ML-r2SCAN+U predicts that Pb and V on each other's sites in PbV2O4 (space group Fd-3m) (charge: 0) has a total energy change on exchanging the positions of two nearby atoms of 2.03 eV. ML-r2SCAN predicts that the (Ag_Ca + Ca_Ag) defect complex in Ag2CaS2 (space group P4_12_12, No. 92) (charge: 0) has a total energy change on exchanging the positions of two nearby atoms of 1.04 eV. ML-r2SCAN gives the (Ca_Sc + Sc_Ca) defect complex in Sc2Ca3O6 (space group I4/mmm, No. 139) (charge: 0) a total energy change on exchanging the positions of two nearby atoms of 1.48 eV. ML-r2SCAN predicts that the (Ti_Pb + Pb_Ti) defect complex in Pb3Ti8 (space group R-3m, No. 166) (charge: 0) has a total energy change on exchanging the positions of two nearby atoms of 1.29 eV. ML-r2SCAN gives the (Ge_Ni + Ni_Ge) defect complex in NiGe5 (space group I4/mcm, No. 140) (charge: 0) a total energy change on exchanging the positions of two nearby atoms of 1.60 eV. ML-r2SCAN+U predicts that Ca and Lu on each other's sites in Ca2Lu3O8 (space group C2/m) (charge: 0) has a total energy change on exchanging the positions of two nearby atoms of 0.23 eV. ML-r2SCAN predicts that the (Au_Ru + Ru_Au) defect complex in AuRu3Ca4 (space group P4/mmm, No. 123) (charge: 0) has a total energy change on exchanging the positions of two nearby atoms of -0.16 eV. ML-r2SCAN gives the (O_Se + Se_O) defect complex in Al2OSe2 (space group P2_1/c, No. 14) (charge: 0) a total energy change on exchanging the positions of two nearby atoms of 2.25 eV. ML-r2SCAN gives the interchange of one V atom and one Co atom in CoVSi (space group Pnma, No. 62) (charge: 0) a total energy change on exchanging the positions of two nearby atoms of 1.92 eV. ML-r2SCAN+rVV10 predicts that the (Sn_Sc + Sc_Sn) defect complex in SnScTe3 (space group P2_1/m, No. 11) (charge: 0) has a total energy change on exchanging the positions of two nearby atoms of 0.33 eV. ML-r2SCAN predicts that the (Ru_Co + Co_Ru) defect complex in Ru7Co (space group I4_1/amd, No. 141) (charge: 0) has a total energy change on exchanging the positions of two nearby atoms of -0.12 eV. ML-r2SCAN gives the (Al_Ir + Ir_Al) defect complex in Al3Ir2 (space group I4/mmm, No. 139) (charge: 0) a total energy change on exchanging the positions of two nearby atoms of 2.46 eV. ML-r2SCAN predicts that the (Ra_Ti + Ti_Ra) defect complex in TiRa2O4 (space group I4/mmm, No. 139) (charge: 0) has a total energy change on exchanging the positions of two nearby atoms of 6.14 eV. ML-r2SCAN predicts that Cu and Zn on each other's sites in Cu2ZnSiTe4 (space group Pmn21) (charge: 0) has a total energy change on exchanging the positions of two nearby atoms of 0.14 eV. ML-r2SCAN predicts that the (Ca_Pd + Pd_Ca) defect complex in Ca4Si2Pd5 (space group P4/mmm, No. 123) (charge: 0) has a total energy change on exchanging the positions of two nearby atoms of 2.07 eV. ML-r2SCAN gives the (Ir_Si + Si_Ir) defect complex in Ir3Zr2Si (space group R-3m, No. 166) (charge: 0) a total energy change on exchanging the positions of two nearby atoms of 1.61 eV. ML-r2SCAN+rVV10 gives the (Rb_Cs + Cs_Rb) defect complex in RbCsS4 (space group I-42d, No. 122) (charge: 0) a total energy change on exchanging the positions of two nearby atoms of 0.16 eV. ML-r2SCAN+U gives the (Sr_Lu + Lu_Sr) defect complex in Lu2SrO4 (space group P2_1/c, No. 14) (charge: 0) a total energy change on exchanging the positions of two nearby atoms of 1.40 eV. ML-r2SCAN+rVV10 predicts that the (Bi_Te + Te_Bi) defect complex in BiLa3Te2 (space group Cmmm, No. 65) (charge: 0) has a total energy change on exchanging the positions of two nearby atoms of 0.00 eV. ML-r2SCAN gives the (Fe_La + La_Fe) defect complex in FeLaO3 (space group P-1, No. 2) (charge: 0) a total energy change on exchanging the positions of two nearby atoms of 3.23 eV. ML-r2SCAN predicts that In and Ge on each other's sites in In2GeO4F2 (space group Pnma) (charge: 0) has a total energy change on exchanging the positions of two nearby atoms of 2.42 eV. ML-r2SCAN predicts that the (Bi_Zr + Zr_Bi) defect complex in BiCoZr4 (space group P2_1/m, No. 11) (charge: 0) has a total energy change on exchanging the positions of two nearby atoms of 1.77 eV. ML-r2SCAN predicts that the (Ti_Zr + Zr_Ti) defect complex in ZrTi12N7 (space group R-3, No. 148) (charge: 0) has a total energy change on exchanging the positions of two nearby atoms of 0.01 eV. ML-r2SCAN gives the (P_Zn + Zn_P) defect complex in ZnZr2P (space group P2_1/m, No. 11) (charge: 0) a total energy change on exchanging the positions of two nearby atoms of 1.36 eV. ML-r2SCAN gives the (Li_P + P_Li) defect complex in CuLi2P4O12 (space group P-1, No. 2) (charge: 0) a total energy change on exchanging the positions of two nearby atoms of 4.27 eV. ML-r2SCAN predicts that Ta and Pd on each other's sites in TaPd5 (space group P6/mmm) (charge: 0) has a total energy change on exchanging the positions of two nearby atoms of 1.64 eV. ML-r2SCAN+rVV10 predicts that the (P_Sb + Sb_P) defect complex in Sn2Cd2SbP3 (space group C2, No. 5) (charge: 0) has a total energy change on exchanging the positions of two nearby atoms of -0.08 eV. ML-r2SCAN predicts that the (Al_W + W_Al) defect complex in Al2W5C3 (space group R-3m, No. 166) (charge: 0) has a total energy change on exchanging the positions of two nearby atoms of 1.34 eV. ML-r2SCAN+rVV10 gives Si and Ga on each other's sites in Ga2SiS5 (space group I-42d) (charge: 0) a total energy change on exchanging the positions of two nearby atoms of 0.99 eV. ML-r2SCAN gives the (Co_Ti + Ti_Co) defect complex in CoNb6Ti4Si7 (space group R-3m, No. 166) (charge: 0) a total energy change on exchanging the positions of two nearby atoms of 1.52 eV. ML-r2SCAN+U predicts that Al and Zn on each other's sites in Al3ZnO7 (space group P21) (charge: 0) has a total energy change on exchanging the positions of two nearby atoms of -0.01 eV. ML-r2SCAN gives Al and Ta on each other's sites in Ta2Al (space group P2) (charge: 0) a total energy change on exchanging the positions of two nearby atoms of 1.39 eV.